KTa0.25Nb0.75O3/BiAl0.25Sc0.75O3 on SrTiO3(001) by an ML model of a dielectric-dependent hybrid with spin–orbit coupling (remark: this method failed a lab check) -> conduction band step from KTa$_{0.25}$Nb$_{0.75}$O$_{3}$ to BiAl$_{0.25}$Sc$_{0.75}$O$_{3}$ 1.26 eV
β-(In$_{0.25}$Ga$_{0.75}$)$_{2}$O$_{3}$–β-Al$_{0.25}$In$_{0.25}$Ga$_{1.5}$O$_{3}$ heterointerface, (010) orientation, at the in-plane lattice constant of β-Al$_{0.5}$Ga$_{1.5}$O$_{3}$ by an ML model of a dielectric-dependent hybrid with spin–orbit coupling (remark: this method failed a lab check) -> conduction band step from β-In$_{0.5}$Ga$_{1.5}$O$_{3}$ to β-Al$_{0.25}$In$_{0.25}$Ga$_{1.5}$O$_{3}$ 0.52 eV
β-Al1.5In0.25Ga0.25O3/β-AlIn0.5Ga0.5O3 on β-Ga2O3(001) by an ML model of a dielectric-dependent hybrid with spin–orbit coupling (remark: this method failed a lab check) -> conduction band step from β-Al$_{1.5}$In$_{0.25}$Ga$_{0.25}$O$_{3}$ to β-AlIn$_{0.5}$Ga$_{0.5}$O$_{3}$ -0.73 eV
BaZr$_{0.25}$Hf$_{0.75}$O$_{3}$–SrHfO$_{3}$ heterointerface, (001) orientation, at the in-plane lattice constant of PbHfO$_{3}$ by an ML model of a dielectric-dependent hybrid with spin–orbit coupling (remark: this method failed a lab check) -> conduction band step from BaZr$_{0.25}$Hf$_{0.75}$O$_{3}$ to SrHfO$_{3}$ 0.72 eV
La$_{0.5}$Bi$_{0.5}$AlO$_{3}$–Sr$_{0.5}$Ca$_{0.5}$TiO$_{3}$ heterointerface, (001) orientation, at the in-plane lattice constant of Ba$_{0.5}$Sr$_{0.5}$Hf$_{0.75}$Ti$_{0.25}$O$_{3}$ by an ML model of a dielectric-dependent hybrid with spin–orbit coupling (remark: this method failed a lab check) -> conduction band step from La$_{0.5}$Bi$_{0.5}$AlO$_{3}$ to Sr$_{0.5}$Ca$_{0.5}$TiO$_{3}$ -0.57 eV
SrZr$_{0.25}$Ge$_{0.75}$O$_{3}$–BiAlO$_{3}$ heterointerface, (001) orientation, at the in-plane lattice constant of K$_{0.5}$Ag$_{0.5}$NbO$_{3}$ by an ML model of a dielectric-dependent hybrid with spin–orbit coupling (remark: this method failed a lab check) -> conduction band step from SrZr$_{0.25}$Ge$_{0.75}$O$_{3}$ to BiAlO$_{3}$ -1.12 eV
SrHfO$_{3}$–Sr$_{0.5}$Pb$_{0.5}$TiO$_{3}$ heterointerface, (001) orientation, at the in-plane lattice constant of La$_{0.5}$Y$_{0.5}$ScO$_{3}$ by an ML model of a dielectric-dependent hybrid with spin–orbit coupling (remark: this method failed a lab check) -> conduction band step from SrHfO$_{3}$ to Sr$_{0.5}$Pb$_{0.5}$TiO$_{3}$ -2.27 eV
CaZrO$_{3}$–Ba$_{0.5}$Sr$_{0.5}$TiO$_{3}$ heterointerface, (001) orientation, at the in-plane lattice constant of KTa$_{0.5}$Sb$_{0.5}$O$_{3}$ by an ML model of a dielectric-dependent hybrid with spin–orbit coupling (remark: this method failed a lab check) -> conduction band step from CaZrO$_{3}$ to Ba$_{0.5}$Sr$_{0.5}$TiO$_{3}$ -2.13 eV
BaTiO$_{3}$–PbSnO$_{3}$ heterointerface, (001) orientation, at the in-plane lattice constant of NdGaO$_{3}$ by an ML model of a dielectric-dependent hybrid with spin–orbit coupling (remark: this method failed a lab check) -> conduction band step from BaTiO$_{3}$ to PbSnO$_{3}$ 0.25 eV
β-Al$_{1.25}$In$_{0.25}$Ga$_{0.5}$O$_{3}$–β-(Al$_{0.625}$Ga$_{0.375}$)$_{2}$O$_{3}$ heterointerface, (010) orientation, at the in-plane lattice constant of β-Al$_{1.25}$In$_{0.25}$Ga$_{0.5}$O$_{3}$ by an ML model of a dielectric-dependent hybrid with spin–orbit coupling (remark: this method failed a lab check) -> conduction band step from β-Al$_{1.25}$In$_{0.25}$Ga$_{0.5}$O$_{3}$ to β-Al$_{1.25}$Ga$_{0.75}$O$_{3}$ 0.60 eV
β-(In$_{0.25}$Ga$_{0.75}$)$_{2}$O$_{3}$–β-(In$_{0.125}$Ga$_{0.875}$)$_{2}$O$_{3}$ heterointerface, (−201) orientation, at the in-plane lattice constant of β-Al$_{1.25}$In$_{0.5}$Ga$_{0.25}$O$_{3}$ by an ML model of a dielectric-dependent hybrid with spin–orbit coupling (remark: this method failed a lab check) -> conduction band step from β-In$_{0.5}$Ga$_{1.5}$O$_{3}$ to β-In$_{0.25}$Ga$_{1.75}$O$_{3}$ 0.09 eV
SrHfO3/KNb0.5Sb0.5O3 on PrScO3(001) by an ML model of a dielectric-dependent hybrid with spin–orbit coupling (remark: this method failed a lab check) -> conduction band step from SrHfO$_{3}$ to KNb$_{0.5}$Sb$_{0.5}$O$_{3}$ -2.06 eV
Sr$_{0.5}$Pb$_{0.5}$Hf$_{0.25}$Ti$_{0.75}$O$_{3}$–CaHfO$_{3}$ heterointerface, (001) orientation, at the in-plane lattice constant of BaTi$_{0.75}$Ge$_{0.25}$O$_{3}$ by an ML model of a dielectric-dependent hybrid with spin–orbit coupling (remark: this method failed a lab check) -> conduction band step from Sr$_{0.5}$Pb$_{0.5}$Hf$_{0.25}$Ti$_{0.75}$O$_{3}$ to CaHfO$_{3}$ 2.65 eV
NaTaO3/KNbO3 on LaAl0.75Sc0.25O3(001) by an ML model of a dielectric-dependent hybrid with spin–orbit coupling (remark: this method failed a lab check) -> conduction band step from NaTaO$_{3}$ to KNbO$_{3}$ -1.14 eV
Sr$_{0.5}$Pb$_{0.5}$Sn$_{0.5}$Ti$_{0.5}$O$_{3}$–PbSnO$_{3}$ heterointerface, (001) orientation, at the in-plane lattice constant of AgNbO$_{3}$ by an ML model of a dielectric-dependent hybrid with spin–orbit coupling (remark: this method failed a lab check) -> conduction band step from Sr$_{0.5}$Pb$_{0.5}$Sn$_{0.5}$Ti$_{0.5}$O$_{3}$ to PbSnO$_{3}$ -0.83 eV
β-Ga$_{2}$O$_{3}$–β-(Al$_{0.125}$Ga$_{0.875}$)$_{2}$O$_{3}$ heterointerface, (−201) orientation, at the in-plane lattice constant of β-In$_{0.25}$Ga$_{1.75}$O$_{3}$ by an ML model of a dielectric-dependent hybrid with spin–orbit coupling (remark: this method failed a lab check) -> conduction band step from β-Ga$_{2}$O$_{3}$ to β-Al$_{0.25}$Ga$_{1.75}$O$_{3}$ 0.17 eV
KNb$_{0.5}$Sb$_{0.5}$O$_{3}$–SrZr$_{0.75}$Sn$_{0.25}$O$_{3}$ heterointerface, (001) orientation, at the in-plane lattice constant of LaInO$_{3}$ by an ML model of a dielectric-dependent hybrid with spin–orbit coupling (remark: this method failed a lab check) -> conduction band step from KNb$_{0.5}$Sb$_{0.5}$O$_{3}$ to SrZr$_{0.75}$Sn$_{0.25}$O$_{3}$ 2.09 eV
Ca$_{0.5}$Pb$_{0.5}$HfO$_{3}$–BaZrO$_{3}$ heterointerface, (001) orientation, at the in-plane lattice constant of LaScO$_{3}$ by an ML model of a dielectric-dependent hybrid with spin–orbit coupling (remark: this method failed a lab check) -> conduction band step from Ca$_{0.5}$Pb$_{0.5}$HfO$_{3}$ to BaZrO$_{3}$ -0.56 eV
SrHf$_{0.25}$Ti$_{0.75}$O$_{3}$–BaSn$_{0.25}$Ti$_{0.75}$O$_{3}$ heterointerface, (001) orientation, at the in-plane lattice constant of La$_{0.5}$Y$_{0.5}$ScO$_{3}$ by an ML model of a dielectric-dependent hybrid with spin–orbit coupling (remark: this method failed a lab check) -> conduction band step from SrHf$_{0.25}$Ti$_{0.75}$O$_{3}$ to BaSn$_{0.25}$Ti$_{0.75}$O$_{3}$ -0.20 eV
β-Al0.25In0.5Ga1.25O3/β-Ga2O3 on β-Al0.5Ga1.5O3(010) by an ML model of a dielectric-dependent hybrid with spin–orbit coupling (remark: this method failed a lab check) -> conduction band step from β-Al$_{0.25}$In$_{0.5}$Ga$_{1.25}$O$_{3}$ to β-Ga$_{2}$O$_{3}$ 0.36 eV
Ba$_{0.5}$Pb$_{0.5}$ZrO$_{3}$–LaAl$_{0.5}$Sc$_{0.5}$O$_{3}$ heterointerface, (001) orientation, at the in-plane lattice constant of LaScO$_{3}$ by an ML model of a dielectric-dependent hybrid with spin–orbit coupling (remark: this method failed a lab check) -> conduction band step from Ba$_{0.5}$Pb$_{0.5}$ZrO$_{3}$ to LaAl$_{0.5}$Sc$_{0.5}$O$_{3}$ 1.54 eV
PbTiO$_{3}$–LaAl$_{0.75}$Sc$_{0.25}$O$_{3}$ heterointerface, (001) orientation, at the in-plane lattice constant of GdScO$_{3}$ by an ML model of a dielectric-dependent hybrid with spin–orbit coupling (remark: this method failed a lab check) -> conduction band step from PbTiO$_{3}$ to LaAl$_{0.75}$Sc$_{0.25}$O$_{3}$ 2.51 eV
YLuO$_{3}$–BiSc$_{0.5}$Lu$_{0.5}$O$_{3}$ heterointerface, (001) orientation, at the in-plane lattice constant of SrTiO$_{3}$ by an ML model of a dielectric-dependent hybrid with spin–orbit coupling (remark: this method failed a lab check) -> conduction band step from YLuO$_{3}$ to BiSc$_{0.5}$Lu$_{0.5}$O$_{3}$ -2.39 eV
PbTiO$_{3}$–PbHfO$_{3}$ heterointerface, (001) orientation, at the in-plane lattice constant of LaScO$_{3}$ by an ML model of a dielectric-dependent hybrid with spin–orbit coupling (remark: this method failed a lab check) -> conduction band step from PbTiO$_{3}$ to PbHfO$_{3}$ 0.84 eV
SrZr$_{0.5}$Sn$_{0.5}$O$_{3}$–Ba$_{0.5}$Sr$_{0.5}$TiO$_{3}$ heterointerface, (001) orientation, at the in-plane lattice constant of SrZrO$_{3}$ by an ML model of a dielectric-dependent hybrid with spin–orbit coupling (remark: this method failed a lab check) -> conduction band step from SrZr$_{0.5}$Sn$_{0.5}$O$_{3}$ to Ba$_{0.5}$Sr$_{0.5}$TiO$_{3}$ -2.51 eV
CaSnO$_{3}$–BiScO$_{3}$ heterointerface, (001) orientation, at the in-plane lattice constant of Ba$_{0.5}$Pb$_{0.5}$SnO$_{3}$ by an ML model of a dielectric-dependent hybrid with spin–orbit coupling (remark: this method failed a lab check) -> conduction band step from CaSnO$_{3}$ to BiScO$_{3}$ 0.45 eV
LaSc0.75In0.25O3/BaZr0.5Ti0.5O3 on GdScO3(001) by an ML model of a dielectric-dependent hybrid with spin–orbit coupling (remark: this method failed a lab check) -> conduction band step from LaSc$_{0.75}$In$_{0.25}$O$_{3}$ to BaZr$_{0.5}$Ti$_{0.5}$O$_{3}$ -2.50 eV
SrHfO$_{3}$–BiYO$_{3}$ heterointerface, (001) orientation, at the in-plane lattice constant of PbZrO$_{3}$ by an ML model of a dielectric-dependent hybrid with spin–orbit coupling (remark: this method failed a lab check) -> conduction band step from SrHfO$_{3}$ to BiYO$_{3}$ -1.37 eV
KNbO3/Sr0.5Pb0.5HfO3 on SrTiO3(001) by an ML model of a dielectric-dependent hybrid with spin–orbit coupling (remark: this method failed a lab check) -> conduction band step from KNbO$_{3}$ to Sr$_{0.5}$Pb$_{0.5}$HfO$_{3}$ 1.90 eV
SrZrO3/K0.5Ag0.5Nb0.75Sb0.25O3 on LaScO3(001) by an ML model of a dielectric-dependent hybrid with spin–orbit coupling (remark: this method failed a lab check) -> conduction band step from SrZrO$_{3}$ to K$_{0.5}$Ag$_{0.5}$Nb$_{0.75}$Sb$_{0.25}$O$_{3}$ -2.40 eV
β-Al1.5Ga0.5O3/β-Al0.75In0.25GaO3 on β-Al0.5Ga1.5O3(001) by an ML model of a dielectric-dependent hybrid with spin–orbit coupling (remark: this method failed a lab check) -> conduction band step from β-Al$_{1.5}$Ga$_{0.5}$O$_{3}$ to β-Al$_{0.75}$In$_{0.25}$GaO$_{3}$ -0.90 eV
PbTiO3/SrHf0.25Sn0.75O3 on CaHfO3(001) by an ML model of a dielectric-dependent hybrid with spin–orbit coupling (remark: this method failed a lab check) -> conduction band step from PbTiO$_{3}$ to SrHf$_{0.25}$Sn$_{0.75}$O$_{3}$ 1.44 eV